Estimates for ideal, clean interfaces

At the estimated r²SCAN+rVV10 level, a Fd-3m ZnGa$_2$O$_4$(100)/Pnma BiCuS$_2$(001) junction shows a work of separation of 1.17 J/m². At the estimated r²SCAN+rVV10 level, a P-3m1 Pd$_3$P$_2$S$_8$(0001)/Fm-3m BaTe(100) junction shows a work of separation of 0.15 J/m². At the estimated r²SCAN+rVV10 level, MoSi-terminated A15-type Mo$_3$Si(001) with an Al(001) overlayer (remark: this method has passed no lab check, and failed one on pairs that react) shows a work of separation of 2.96 J/m². According to estimated r²SCAN+rVV10, a P6$_3$/mmc Mg(0001)/Pnma Ir$_2$Si(010) junction has a work of separation of 3.21 J/m². According to estimated r²SCAN+rVV10, an I-4 Ti$_3$Ge(110)/R-3m MoB$_2$(10-11) junction has a work of separation of 4.14 J/m². According to estimated r²SCAN+rVV10, P-421m BaS3(101) on I-42d CuInSe2(101) has a work of separation of 0.48 J/m². According to estimated r²SCAN+rVV10, a Fm-3m KBr(100)/Cc Cu$_2$GeSe$_3$(010) junction has a work of separation of 0.22 J/m². At the estimated r²SCAN+rVV10 level, a Fm-3m LiH(100)/I4/mmm PbF$_4$(001) junction shows a work of separation of 1.56 J/m².